Neural-network predictions for materials that may not exist (not simulated directly):

Formula; Space group; System; Functional; Remark; Result
Al2(SnN2)3; R-3c; (01-12) surface plane, from the bulk band edges; ML-HSE; -; ionization potential 5.94 eV
Sc2WO6; P42/mnm; (001) surface plane, from the bulk band edges; ML-HSE; -; ionization potential 5.58 eV
AgAl4GeSb3; P-43m; -; ML-r2SCAN+D4; -; bulk modulus 62 GPa
amorphous S23Ge8Si8Te61; -; -; ML-HSE; a learned potential made the glass; predicted gap without tail states 1.53 eV
Fe7Au4Ge6; Im-3m; -; ML-r²SCAN; -; shear modulus 41.8 GPa
CeRuSi2; P21/m; -; ML-r²SCAN; -; predicted band gap 0.00 eV
PdSn3/AlN (0001) interface; -; -; ML-r2SCAN with HSE06 band edges; this method failed a lab check; electron barrier 2.35 eV
Mg3Cd3Se4Br2Cl2; Cm; -; ML-HSE; -; predicted band gap 2.82 eV
NdZnSbO; P4/nmm; temperature: 300; ML-r²SCAN; -; mean lattice thermal conductivity with one isotope of each element at 300 K by the Boltzmann equation in r2SCAN 3.4 W/(m K)
BeMnGa4Se8; P-4; N on Be's site; ML-HSE; further charges may be stable; transition level above valence band (0/-1) 1.37 eV
Zn2Ge2SbP3; C2; P vacancy; ML-DD-RSH-CAM; further charges may be stable; transition level above valence band (0/-1) 0.55 eV
Si0.03125Ge0.96875/Zn0.8125Cd0.1875S0.75Se0.25 grown on Zn0.6875Mg0.3125S(001); -; -; ML-HSE06 with spin–orbit coupling; this method failed a lab check; electron barrier from the first layer into the second 0.03 eV